Surrogate-model predictions

Pt₂Si(100) [I4/mmm]/Sb₂Se₃(100) [Pnma] interface by ML-r2SCAN+rVV10 (remark: this method failed a lab check: work of separation) -> work of separation 1 J/m²
NiS(10-11) [R3m]/BeTe(110) [F-43m] interface by ML-r2SCAN+rVV10 (remark: this method failed a lab check: work of separation) -> work of separation 0.6 J/m²
Ta₂GaC(0001) [P6₃/mmc]/NaI(100) [Fm-3m] interface by ML-r2SCAN+rVV10 (remark: this method failed a lab check: work of separation) -> work of separation 0.6 J/m²
Pm-3m HoTl(111) on Fm-3m YSb(100) by ML-r2SCAN+rVV10 -> work of separation 1.3 J/m²
Fm-3m ScB12(110) on Fm-3m ZrO2(110) by ML-r2SCAN+rVV10 (remark: this method failed a lab check: work of separation) -> work of separation 3 J/m²
YZn(110) [Pm-3m]/InGaSb₂(112) [P-4m2] [zincblende (110)] interface by ML-r2SCAN+rVV10 (remark: this method failed a lab check: work of separation) -> work of separation 1.8 J/m²
YPd₃(111) [Pm-3m]/TaN(100) [Fm-3m] interface by ML-r2SCAN+rVV10 -> work of separation 2.3 J/m²
AgScO₂(0001) [R-3m]/Ag₂SO₄(011) [Fddd] interface by ML-r2SCAN+rVV10 -> work of separation 1.2 J/m²
CaTiO₃(100) [Pnma]/ScPtSb(110) [F-43m] interface by ML-r2SCAN+rVV10 -> work of separation 1.2 J/m²
NdZn(110) [Pm-3m]/Pt(111) [Fm-3m] interface by ML-r2SCAN+rVV10 -> work of separation 4.3 J/m²
Be(10-11) [P6₃/mmc]/TaSi₂(0001) [P6₄22] interface by ML-r2SCAN+rVV10 -> work of separation 3.2 J/m²
Fe(110) on BaSO4(100) (baryte structure) by ML-r2SCAN+rVV10 (remark: this method failed a lab check: a work of adhesion's change between two substrates) -> work of separation 0.7 J/m²
Ti₂GaN(0001) [P6₃/mmc]/CaGe₂O₅(10-1) [P-1] interface by ML-r2SCAN+rVV10 (remark: this method failed a lab check: work of separation) -> work of separation 4.2 J/m²
Y₃Ge₄(001) [Cmcm]/TaN(10-11) [P-6m2] interface by ML-r2SCAN+rVV10 -> work of separation 3.2 J/m²
Cu(100) [Fm-3m]/Pd₄Se(100) [P-42₁c] interface by ML-r2SCAN+rVV10 -> work of separation 3.6 J/m²
Fm-3m Ag(100) on P21/c ZrO2(111) by ML-r2SCAN+rVV10 (remark: this method failed a lab check: work of separation) -> work of separation 0.7 J/m²
Ag(100) [Fm-3m]/SrSn₂As₂(0001) [R-3m] interface by ML-r2SCAN+rVV10 -> work of separation 1 J/m²
NdTe(100) [Fm-3m]/PdSb₂(100) [Pa-3] interface by ML-r2SCAN+rVV10 -> work of separation 1.3 J/m²
P63/mcm Zr5Ge3(10-10) on P-3m1 PtSe2(0001) by ML-r2SCAN+rVV10 -> work of separation 2.3 J/m²
PrPt₂(110) [Fd-3m]/RbAu(110) [Pm-3m] interface by ML-r2SCAN+rVV10 (remark: this method failed a lab check: work of separation) -> work of separation 1.4 J/m²
ScPO₄(100) [I4₁/amd]/GeO₂(100) [P4₂/mnm] interface by ML-r2SCAN+rVV10 -> work of separation 0.3 J/m²
Sc₂C(0001) [P-3m1]/YB₂(10-11) [P6/mmm] interface by ML-r2SCAN+rVV10 -> work of separation 2.4 J/m²
Pnma Co2Si(001) on Fd-3m YPt2(111) by ML-r2SCAN+rVV10 -> work of separation 3.4 J/m²
Ti₂GaC(0001) [P6₃/mmc]/NbTe₄(111) [P4/mcc] interface by ML-r2SCAN+rVV10 -> work of separation 3 J/m²